Estimates, from a fitted model

# ML-estimated phonon thermal conductivity [W m⁻¹ K⁻¹]; ML-estimated Young's modulus [GPa]
Li6Sb2Os is 2.2 75
SrSn$_2$Sb$_2$ is 1.7 58
Ag$_3$TaS$_4$ is 0.9 26
GeBi4S7 is 0.8 54
Bi$_{0.98}$Sb$_{1.02}$Te$_{1.3}$O$_{1.7}$ is 1.2 63
HfC3 is 31 270
Ag$_2$CdSnTe$_4$ is 0.8 37
NaYSe2 [R-3m] is 3.1 65
Cs3TlCl6 is 0.35 13
GaSiSe is 16 61
BGeIr$_2$ is 4.7 190
Zn$_{11}$Si$_8$Pd$_{18}$ is 2.3 150
HfMgSb2Ir2 is 3.2 150
ZrNi0.95Ir0.05Sb is 3.8 170
Sm$_{0.376}$Er$_{0.564}$Ru$_4$Sb$_{12.07}$ is 1.4 130
Ag$_2$Te$_3$In$_2$S is 0.64 38
Ca$_5$Mg$_6$ZnSb$_6$As$_2$ is 1.6 67
Mo$_2$SeBr is 3.2 46
ScSnTe$_3$ is 1.4 42
RuSn is 5.1 180
In$_8$Rh$_9$Cu$_4$O$_{14}$ is 5.8 130
YbMg2Ag2 is 2.1 50
CoNb$_{0.8245}$O$_{0.0255}$Sb is 4.1 190
CoS$_{1.9}$Se$_{0.1}$ [Pa$\bar{3}$] is 10 150
Sr$_{0.893}$Ba$_{0.047}$Fe$_4$Sb$_{12.08}$ is 1.7 120
Cs$_5$GeBi$_3$ is 0.33 15
Ca$_2$Cd$_2$P$_3$ is 2.2 90
Cu$_4$SiP$_{10}$ is 6.0 140
Dy$_{0.05}$Er$_{0.95}$NiSb is 3.5 140
BaTi$_2$Cu$_2$ is 3.6 50
NiMoP$_2$ is 16 280
SrGe$_7$P$_{10}$ is 3.2 78